Task: estimate the ML-r2SCAN result for CaRhPt4 in Pmma.
Answer: resistivity at 300 K 28.2 μΩ cm

Task: estimate the ML-r2SCAN result for the (101) face of Sn2ZrO in Cm.
Answer: surface energy 0.59 J/m2